Neural-network predictions for materials that may not exist (not first-principles results)

ML-r²SCAN+rVV10 with HSE06 band edges gives MgB7(011) with a KCl(110) overlayer a band offset VBM(KCl) − VBM(MgB7) of -3.27 eV.
ML-hybrid DFT (HSE06) predicts that CuBaGeO4 [Imma, No. 74] has a predicted bandgap energy of 3.63 eV.
ML-r²SCAN+rVV10 with HSE06 band edges predicts that Pd(111)/Li-terminated LiAlO2(101) has an n-type barrier height of 3.38 eV.
ML-r²SCAN+U+rVV10 predicts that CaNi9O10 [P1, No. 1] has an incompressibility of 196 GPa.
ML-r²SCAN+rVV10 predicts that a-Si35Te10Se55 (remark: a learned potential made the glass) has a density ρ of 3.38 g/cm^3.
ML-DFT (r2SCAN) gives the (010) face of Al4Zn2Ir3Rh5 [Pca21, No. 29] a surface energy per unit area of 2.17 J/m^2.
ML-hybrid DFT (HSE06) predicts that substitutional Cl on the O site in strontium tungstate [P4/nbm, No. 125] (remark: further charges may be stable) has a (+1/0) charge transition level above the VBM of 3.63 eV.
ML-r²SCAN+rVV10 gives In4IrTe2 [Cmcm] an E_form of -0.28 eV/atom.
ML-r²SCANh gives Cd3Te2S [Cc, No. 9] a predicted bandgap energy of 1.62 eV.
ML-DFT (r2SCAN) predicts that Ti6N [P-31c, No. 163] (remark: without LO-TO splitting) has an ω_max(Γ) of 596 cm⁻¹.
ML-r²SCAN with hybrid band edges predicts that the In2AsP–amorphous La0.6Ta0.4O1.9 interface (remark: a learned potential made the glass; this method failed a lab check) has a conduction-edge offset (La0.6Ta0.4O1.9 relative to In2AsP) of 2.95 eV.
ML-DFT (r2SCAN) gives VNi2Cu [P4/mmm, No. 123] an incompressibility of 201 GPa.
ML-BEEF-vdW, on RPBE's structures gives the (100) face of La2Pt2Al [C2/c, No. 15] an energy of adsorption E_ad of nitrogen at the BEEF-vdW level of -1.51 eV.
ML-r²SCAN+U gives CuMgZn2F8 [P2/m, No. 10] an E_form of -2.69 eV/atom.
ML-r²SCAN+U on a learned potential's paths predicts that Ni vacancy diffusion in Ca2Ni4Ge3O12 [Pnma, No. 62] (ion charge: 2, path: the easiest) has an activation barrier for hopping of 1.34 eV.
ML-hybrid DFT (HSE06) predicts that NaZn3GaSe5 [P213, No. 198] has a predicted bandgap energy of 2.34 eV.
an ML model of a dielectric-dependent hybrid with spin–orbit coupling gives the NaNb0.5Ta0.5O3/BaZrO3 heterojunction (substrate: Ba0.5Pb0.5TiO3(001)) (remark: this method failed a lab check) a band offset VBM(NaTa0.5Nb0.5O3) − VBM(BaZrO3) of 0.27 eV.
ML-DFT (r2SCAN) gives a neutral vacant O site in Sr4Nb3SbO14 [P-1, No. 2] (O-rich) an energy of formation of 3.53 eV.
ML-DFT (r2SCAN) gives Cu2Lu2Te3S [C2] a high-frequency dielectric constant ε_∞ of 9.7.
ML-r²SCAN with hybrid band edges gives the MoS2 monolayer–amorphous Nb0.7La0.3O2.2 interface (remark: a learned potential made the glass; this method failed a lab check) a conduction-edge offset (Nb0.7La0.3O2.2 relative to MoS2) of 1.34 eV.
ML-hybrid DFT (HSE06) predicts that ordered Zn0.25Cd0.75S [I4/m, No. 87] has a predicted bandgap energy of 2.28 eV.
ML-DFT (r2SCAN) gives Ba2Ga2Se2S3 [P-3m1, No. 164] an incompressibility of 28.5 GPa.
ML-r²SCAN+rVV10 predicts that a dilute Ta dopant in bismuth-II has a dissolution energy from the elemental solute of 2.56 eV.
ML-DFT (r2SCAN) gives amorphous SiO2/HfO2 with an oxide layer of 50% Ce and 50% W (remark: a learned potential made the glass; this method failed a lab check; the HfO2 is largely crystalline) a V_th shift of -0.474 V.